Estimates for ideal, clean interfaces

At the ML-r2SCAN+rVV10 level, a film of V (100) [Im-3m] on Nb₂C (201) [Pnma] shows a work of separation of 5.3 J/m².

According to ML-r2SCAN+rVV10, a film of PbF₂ (110) [Fm-3m] on BaMg₂Bi₂ (0001) [P-3m1] has a work of separation of 0.9 J/m².

According to ML-r2SCAN+rVV10, a film of MnIr (101) [P4/mmm] on K₂Se (110) [Fm-3m] (remark: this method failed a lab check: work of separation) has a work of separation of 1 J/m².

According to ML-r2SCAN+rVV10, a film of CrB₄ (001) [Pnnm] on Cu₃Au (111) [Pm-3m] has a work of separation of 3.7 J/m².

According to ML-r2SCAN+rVV10, Cmcm LaRh(010) on Fm-3m Rb2O(111) (remark: this method failed a lab check: work of separation) has a work of separation of 0.7 J/m².

According to ML-r2SCAN+rVV10, P42/mnm CrO2(101) on Fm-3m Be2C(111) (remark: this method failed a lab check: work of separation) has a work of separation of 2.5 J/m².

At the ML-r2SCAN+rVV10 level, a film of Pd₂Ge (10-10) [P-62m] on WN (0001) [P-6m2] shows a work of separation of 4.4 J/m².

At the ML-r2SCAN+rVV10 level, a film of Ti₆Ge₅ (010) [Ibam] on Cu (111) [Fm-3m] shows a work of separation of 2.8 J/m².

At the ML-r2SCAN+rVV10 level, Pm-3m TbZn(110) on I4/mmm Hf3Te2(001) shows a work of separation of 1.2 J/m².

At the ML-r2SCAN+rVV10 level, a film of TiSi (210) [Pnma] on PdCoO₂ (0001) [R-3m] shows a work of separation of 4.8 J/m².

According to ML-r2SCAN+rVV10, YVO₄ (100) covered by Rh (111) (remark: this method failed a lab check: a work of adhesion's change between two substrates) has a work of separation of 1.1 J/m².

At the ML-r2SCAN+rVV10 level, a film of Pa (101) [I4/mmm] on La (0001) [P6₃/mmc] shows a work of separation of 2.4 J/m².

According to ML-r2SCAN+rVV10, a film of HfTe₂ (0001) [P-3m1] on CoPt (101) [P4/mmm] has a work of separation of 1 J/m².

According to ML-r2SCAN+rVV10, Ti-terminated Ti₃AlC₂ (0001) covered by CuZn (110) (remark: this method has passed no lab check, and failed one on pairs that react) has a work of separation of 3.8 J/m².

At the ML-r2SCAN+rVV10 level, a film of RuSb₂ (110) [Pnnm] on SrCN₂ (01-12) [R-3m] shows a work of separation of 0.4 J/m².

At the ML-r2SCAN+rVV10 level, Pm-3n Mo3Si(100) on Fm-3m Tl2PtCl6(100) (remark: this method failed a lab check: work of separation) shows a work of separation of 1.6 J/m².

According to ML-r2SCAN+rVV10, Bi(0001) on LaPO4(001) (monazite structure) (remark: this method failed a lab check: a work of adhesion's change between two substrates) has a work of separation of 0.3 J/m².

According to ML-r2SCAN+rVV10, a film of CsBr (100) [Pm-3m] on LiBr (100) [Fm-3m] has a work of separation of 0.2 J/m².

At the ML-r2SCAN+rVV10 level, a film of Cu (110) [Fm-3m] on TbMg (111) [Pm-3m] shows a work of separation of 2.7 J/m².

At the ML-r2SCAN+rVV10 level, a film of Ti₉Se₂ (100) [Pbam] on MoB (001) [I4₁/amd] shows a work of separation of 4.5 J/m².

According to ML-r2SCAN+rVV10, a film of NiAl (110) [Pm-3m] on SrY₂O₄ (001) [Pnma] (remark: this method failed a lab check: work of separation) has a work of separation of 1.3 J/m².

At the ML-r2SCAN+rVV10 level, a film of WSi₂ (101) [I4/mmm] on Ru₅Si₃ (100) [Pbam] shows a work of separation of 4.8 J/m².

At the ML-r2SCAN+rVV10 level, a film of InGaP₂ (100) [P-4m2] [zincblende (110)] on Ag₂SO₄ (011) [Fddd] shows a work of separation of 1.3 J/m².

According to ML-r2SCAN+rVV10, Cmcm NiB(010) on Fdd2 Sr3P4(010) (remark: this method failed a lab check: work of separation) has a work of separation of 1.2 J/m².